# Learned estimates of DFT results (not simulated directly)

[ML-r2SCAN] Mg7Zn16GeS24 [Pm]: effective hole mass = 1.8 m_e
[ML-r2SCAN+U+rVV10] cubic Cs2NaUBr6 [Fm-3m, cubic]: effective hole mass = 14 m_e
[ML-r2SCAN+rVV10] monoclinic S13H9SrFPO [Cc, monoclinic]: effective hole mass = 10 m_e
[ML-r2SCAN] monoclinic Na3LiPd2O6 [C2/m, monoclinic]: effective hole mass = 4 m_e
[ML-r2SCAN+rVV10] monoclinic C13Cs11Cl3O5 [P21, monoclinic]: effective hole mass = 15 m_e
[ML-r2SCAN+rVV10] B9H14N2O6 [P21]: effective hole mass = 15 m_e
[ML-r2SCAN+U] trigonal Pb3Ge5Ir2O16 [P-3m1, trigonal]: effective hole mass = 4 m_e
[ML-r2SCAN] trigonal RaMgCr2O8 [P-3m1, trigonal]: effective hole mass = 2.4 m_e
[ML-r2SCAN+rVV10] triclinic C14H24AuKAs2O6S2 [P-1, triclinic]: effective hole mass = 8 m_e
[ML-r2SCAN+rVV10] Sr3LaP3 [R3c]: effective hole mass = 0.6 m_e
[ML-r2SCAN+U+rVV10] tetragonal RbInNpCl6 [P42nm, tetragonal]: effective hole mass = 2.7 m_e
[ML-r2SCAN+rVV10] triclinic Ga2P4Se13 [P-1, triclinic]: effective hole mass = 2.3 m_e